Estimates for ideal, clean interfaces

Crystal  Method  Remark  Work of separation [J/m²]
Pmmn CuTe(001) grown on Pm3̄m TiIr₃(111)  ML-estimated r2SCAN+rVV10  -  1.71
Pmmm KAuO₂(001) grown on Fm3̄m ZrO₂(111)  ML-estimated r2SCAN+rVV10  -  0.29
R3̄m Bi₂GeTe₄(0001) grown on P6₃mc CdSe(0001)B  ML-estimated r2SCAN+rVV10  -  0.39
P3̄m1 Ni₂In₃(011̄1) grown on P6̄2m Pd₂Si(0001)  ML-estimated r2SCAN+rVV10  -  2.39
Pbam Ti9Se2(010) on Fm-3m KCl(100)  ML-estimated r2SCAN+rVV10  this method failed a lab check: work of separation  0.44
I4/mmm MoSi₂(101) grown on Pm3̄m MgAu(100)  ML-estimated r2SCAN+rVV10  -  2.48
Fm3̄m Co₂MnGa(110) grown on P6₃/mmc Mo₂GaC(0001)  ML-estimated r2SCAN+rVV10  -  5
R3̄m RbDyO₂(101̄1) grown on Fm3̄m NaBr(100)  ML-estimated r2SCAN+rVV10  -  0.26